Machine-learning estimates, not calculations

TiAl(101) bonded to NbN(001) (rock salt type) by ML-r2SCAN+rVV10 (remark: this method has passed no lab check, and failed one on pairs that react) => work of separation 2.38 J/m²
Sn(100) (I41/amd)/RuAl(100) (Pm-3m) interface by ML-r2SCAN+rVV10 => work of separation 4.44 J/m²
Sb2S3(100) (Pnma)/BaSiN2(010) (Cmce) interface by ML-r2SCAN+rVV10 => work of separation 0.47 J/m²
LaS(100) (Fm-3m)/Zr5Al3C(10-10) (P63/mcm) interface by ML-r2SCAN+rVV10 => work of separation 1.5 J/m²
NdZn(111) (Pm-3m)/Ca2PI(10-14) (R-3m) interface by ML-r2SCAN+rVV10 (remark: this method failed a lab check: work of separation) => work of separation 1.06 J/m²
P-31m Ta2N(10-10) on P-3m1 BaMg2Sb2(0001) by ML-r2SCAN+rVV10 (remark: this method failed a lab check: work of separation) => work of separation 1.97 J/m²
Au(111) (Fm-3m)/Ta5Ge3(101) (I4/mcm) interface by ML-r2SCAN+rVV10 => work of separation 3.12 J/m²
BaAg2(112) (Imma)/HoTl(110) (Pm-3m) interface by ML-r2SCAN+rVV10 => work of separation 1.57 J/m²